# ML estimates for real and hypothetical materials (not calculations)

La2In5Ga3S14 (P-1) by ML-r2SCAN+rVV10 -> mean electron mass 0.79 electron masses
InMgCsAs2 (C2/m) by ML-r2SCAN+rVV10 -> mean electron mass 0.156 electron masses